Task: estimate the ML-r²SCAN+rVV10 with HSE06 band edges result for P21/m Ta2Se3(10-1) on R-3m GeSb2Te4(0001) (remark: this method failed a lab check).
Answer: electron injection barrier 0.10 eV

Q: What does ML-HSE06+D3 give for monoclinic Ba2 Ca10 In3 K3 Te18 (C2/c)?
A: The estimated band gap Eg is 2.08 eV.

Task: estimate the ML-r²SCAN result for rhombohedral Co2 Fe1 Pd1 Te6 (R-3).
Answer: estimated band gap Eg 0.00 eV

Task: estimate the ML-DD-r²SCANH with spin-orbit coupling result for orthorhombic Ba2 Cd1 Se3 (Cmc21).
Answer: estimated band gap Eg 3.07 eV

Task: estimate the ML-r²SCAN result for the (103) face of tetragonal Cr2 In1 U1 (I4/mmm).
Answer: surface energy 1.45 J/m2

Q: What does ML-r²SCAN+rVV10 give for Pb5Bi4Sn2Te11Se2 (P-1) (temperature: 300)?
A: The isotope-pure κph at T = 300 K, averaged over directions (BTE, r2SCAN) is 0.61 W/mK.

Task: estimate the ML-HSE06 + spin-orbit coupling result for In0.875Ga0.125As0.25P0.75/GaAs0.5P0.5 on InP(001) (remark: this method failed a lab check).
Answer: hole barrier from In0.875Ga0.125As0.25P0.75 into GaAs0.5P0.5 -0.35 eV

Task: estimate the ML-r²SCAN+rVV10 result for monolayer BiOBr on Pb(111).
Answer: ideal work of separation (unrelaxed) 0.31 J/m2

Task: estimate the ML-r²SCAN result for Li4AsCl (P1).
Answer: static εr 11.1

Q: What does ML-r²SCAN with hybrid band edges give for amorphous Sc0.8Ho0.2O1.09N0.27 on GaN (remark: a learned potential made the glass; this method failed a lab check; 4f levels left out)?
A: The electron barrier height is 1.26 eV.

Task: estimate the ML-RPBE result for the (110) face of orthorhombic B1 Co2 Mn1 (Pnma).
Answer: E_ads(N) from RPBE -0.93 eV

Task: estimate the ML-r²SCAN+rVV10 with HSE06 band edges result for Re(0001) on SiO2(111) (α-cristobalite structure).
Answer: electron injection barrier 4.54 eV

Q: What does ML-r²SCAN give for orthorhombic Ge4 Sr2 Ta5 (Fmmm)?
A: The formation energy per atom is -0.35 eV atom⁻¹.

Q: What does ML-HSE06 + spin-orbit coupling give for the InxAl1−xAs (x = 0.375)/AlxGa1−xSb (x = 0.5) heterojunction, (001) orientation, at the in-plane lattice constant of GaAs (remark: this method failed a lab check)?
A: The hole barrier from In0.375Al0.625As into Al0.5Ga0.5Sb is -1.15 eV.

Task: estimate the ML-r²SCAN result for a neutral Cr-site vacancy (V_Cr) in orthorhombic C1 Cr3 (Pnma) (chromium chemical potential at its upper limit).
Answer: E_form 1.68 eV

Task: estimate the ML-r²SCAN result for a neutral Y-site vacancy (V_Y) in orthorhombic B1 S6 Y3 (Cmc21) (yttrium chemical potential at its upper limit).
Answer: E_form 8.23 eV

Q: What does ML-HSE06 + spin-orbit coupling give for the AlAs1−xSbx (x = 0.125)/InxAl1−xAs (x = 0.5625) heterojunction, (001) orientation, at the in-plane lattice constant of InP (remark: this method failed a lab check)?
A: The hole barrier from AlAs0.875Sb0.125 into In0.5625Al0.4375As is -0.01 eV.

Task: estimate the ML-r²SCAN+rVV10 result for amorphous La49Nb39Y12 oxide (remark: a learned potential made the glass).
Answer: material density 5.61 g/cm3

Task: estimate the ML-HSE06 result for the (100) surface of Ca2ScF7 (P21/c) (from the bulk band edges).
Answer: VBM depth below vacuum 9.96 eV

Q: What does ML-r²SCAN+rVV10 give for Ni(001) on WSi2(101) (molybdenum disilicide structure) (remark: this method failed a lab check)?
A: The work of separation is 4.51 J/m2.

Q: What does ML-r²SCAN give for orthorhombic Br1 Cu1 S3 (Pmna)?
A: The high-frequency dielectric constant is 5.66.

Task: estimate the ML-r²SCAN result for monoclinic Co3 Rh2 Y4 (C2/m).
Answer: ħω_p 2.25 eV

Q: What does ML-r²SCAN+U give for Pb3Ti3(TeSe6)(PSe4)2 (P321) (remark: without LO-TO splitting)?
A: The ω_max(Γ) is 480 cm^-1.

Q: What does ML-r²SCAN give for tetragonal Cr1 Ge1 Nb2 (P4/mmm)?
A: The G-modulus is 84 GPa.

Q: What does ML-r²SCAN+rVV10 give for Sr4Sb2Rh2Au3 (Cmcm)?
A: The G-modulus is 26.0 GPa.

Task: estimate the ML-r²SCAN+rVV10 with HSE06 band edges result for a film of Rh (111) on LaInO3 (001).
Answer: electron injection barrier 1.85 eV

Q: What does ML-r²SCAN give for orthorhombic sodium digermanate (Ima2)?
A: The estimated band gap Eg is 2.66 eV.

Q: What does ML-r²SCAN give for LaZr3Sc3SnP16 (Pmn21)?
A: The formation energy per atom is -0.98 eV atom⁻¹.

Task: estimate the ML model of a dielectric-dependent hybrid + spin-orbit coupling result for the K0.5Ag0.5Ta0.5Nb0.5O3/AgTaxSb1−xO3 (x = 0.75) heterojunction, (001) orientation, at the in-plane lattice constant of La0.5Y0.5Ga0.75In0.25O3 (remark: this method failed a lab check).
Answer: electron barrier from K0.5Ag0.5Ta0.5Nb0.5O3 into AgTa0.75Sb0.25O3 0.54 eV

Q: What does ML-r²SCAN give for the (100) face of monoclinic Al1 Be1 Ir6 Zn4 (P21)?
A: The workfunction is 4.91 eV.

Task: estimate the ML-r²SCAN with HSE06 band edges result for substitutional As on the S site (As_S) in argyrodite Ag7PS6 (in the growth limit that most favours this defect) (remark: further charges may be stable).
Answer: defect formation energy at mid-gap 0.98 eV

Q: What does ML-r²SCAN+rVV10 give for I41md NbP (001) on top of R-3m NaYS2 (10-14) (remark: this method failed a lab check)?
A: The work of separation is 1.57 J/m2.